# Neural-network predictions

We ran ML-DFT (r2SCAN) on Al6Ag3Sn3Ir2Ru4 in R-3m and found that its lowest plasmon excitation energy is 18.0 eV. When Ta<sub>3</sub>VMo<sub>8</sub> in Immm, #71 is calculated with ML-DFT (r2SCAN), the lowest plasmon excitation energy is 11.6 eV. When SrCa<sub>2</sub>Cu<sub>10</sub>P<sub>8</sub> in F222, #22 is calculated with ML-DFT (r2SCAN), the lowest plasmon excitation energy is 16.7 eV. We ran ML-DFT (r2SCAN) on Ta3Ru4Ag in P4/mmm and found that its lowest plasmon excitation energy is 13.9 eV.